Estimates, from a fitted model

For each compound: ML-estimated elastic constant C11 [GPa]; ML-estimated formation enthalpy [eV/atom]; ML-estimated Young's modulus [gigapascals]
Lu4SiPb6O18: 192 -2.26 127
Mo2Ni: 387 -0.04 287
Gd2Hf2S7: 133 -2.05 102
VCoO3: 292 -2.06 168
Ca3Sc2Ti3O12 (Ia-3d, No. 230): 260 -3.56 212
Ca3Si3Bi2O12: 165 -2.80 123
Ge3Sb4: 66 0.03 55
Cu3Ni2I10: 38.0 -0.28 25.7
EuPt0.9Nb0.1O3: 288 -2.19 163
Cl0.45CsI0.55 (Fm-3m): 28.0 -2.02 18.1
KCaF3: 111 -3.74 70
CeCo4Sb12: 182 -0.29 144
Ta3Au10O26: 174 -0.78 104
Pd4OBr6: 43.0 -0.45 25.5
Cs4Cd2Ag3I3Br8: 29.6 -1.25 20.0
K2SCl6: 23.3 -1.14 21.2
ZrCl0.94H0.06O0.43: 150 -2.26 91
PrRhSi: 138 -1.00 71
CeNi4Ga: 190 -0.48 153
Mg3Al2Ru3O12: 301 -2.31 206
TeS2: 23.1 0.00 30.1
Cr3W: 437 0.05 326
MnCo: 243 -0.15 230
Nb0.81Mo0.19: 271 -0.05 119